About these data: all values are estimated by a machine-learned model of the named method and are neither calculated nor measured. Some random noise has been added.

For reference, the ML-estimated HSE06 binding energy (neutral defects, positive means attraction) for interstitial Hf next to interstitial vanadium in diamond-cubic Ge (Fd-3m) is 1.9 eV.
Turning to Co on Ge's site next to O on Si's site in zinc-blende SiGe (F-43m, an ordered alloy), the ML-estimated HSE06 binding energy (positive if they attract) (between neutral defects) amounts to 1.60 eV.
Modelling an extra N atom between lattice sites held at the vacancy-dopant cluster Be2V in diamond cubic silicon with ML-estimated HSE06, one finds that the interstitial binding energy (relative to the existing neutral cluster and a distant neutral interstitial, positive if bound) is about 4.1 eV.
Density functional theory with ML-estimated HSE06 puts the binding energy (positive if they attract) (between neutral defects) for the S_i–Te_Ge complex in diamond-cubic Ge (Fd-3m, #227) at about 0.8 eV.
System: Re on Ge's site next to interstitial H in zinc-blende SiGe (F-43m, an ordered alloy); functional: ML-estimated HSE06; binding energy (neutral pair from neutral constituents, isolated defects minus complex): 2.6 eV.
Modelling Ba on Ge's site next to interstitial B in diamond-cubic Ge (Fd-3m) with ML-estimated HSE06, one finds that the binding energy E$_b$ (isolated defects minus complex) for neutral defects is about 2.42 eV.
[ML-estimated HSE06] The binding energy of the complex (neutral pair from neutral constituents, energy cost of separating the pair) for a niobium–scandium defect pair (Nbᵢ–Sc_Si) in Si-I is 2.4 eV.
In the ML-estimated HSE06 description of the Ni_Si-Pd_i complex in diamond cubic Si, the Eb (positive = bound) for neutral defects is 1.5 eV.
We consider H on Si's site next to interstitial Fe in zinc-blende SiGe (F-43m, an ordered alloy), for which the ML-estimated HSE06 binding energy (positive if they attract) (between neutral defects) is 2.9 eV.
Entry for a vacancy whose nearest neighbours include one Ge and two Te in Si: ML-estimated HSE06 total binding energy (neutral cluster relative to all its separate neutral parts, positive if bound) = 6.4 eV.
System: the complex formed by substitutional W and substitutional Br (W(Ge)–Br(Ge)) in Ge; functional: ML-estimated HSE06; E_bind (neutral defects, > 0 is attractive): 1.79 eV.
Evaluating the binding energy Eb for neutral pair from neutral constituents (> 0 is attractive) for the Pt–Mo complex (Pt(i)–Mo(Si)) in elemental silicon-I with ML-estimated HSE06 gives about 1.57 eV.
The binding energy (positive if they attract) (between neutral defects) obtained with ML-estimated HSE06 for a defect pair of Li in an interstitial position and Sc in an interstitial position in zinc blende SiGe (an ordered alloy) is about 1.0 eV.
The value we adopt for the ML-estimated HSE06 binding energy (positive if they attract) (between neutral defects) of the Fe(i)-Mo(i) associate in Si-I is 1.3 eV.
For a vacancy whose nearest neighbours include four Se in α-germanium, the vacancy-dopant cluster binding energy (amount by which the neutral cluster lies below all its isolated neutral parts) at the ML-estimated HSE06 level of theory is 8.5 eV.
System: the Pt interstitial held at a complex of one vacancy and three Sn on adjoining lattice sites in Ge; functional: ML-estimated HSE06; trapping energy (energy released when the neutral cluster binds one more neutral interstitial): about 2.70 eV.
ML-estimated HSE06 binding energy (positive if they attract) (between neutral defects) for substitutional F neighboring a Ta interstitial in Ge: about 2.6 eV.
